At the ML-G0W0 with spin-orbit coupling level, NdScO3 [P63cm] (remark: 4f levels left out) shows a predicted band gap of 5.32 eV.
According to ML-DFT-HSE06, Ga2CuS2O14Se2 [P-1, triclinic] has a predicted band gap of 4.22 eV.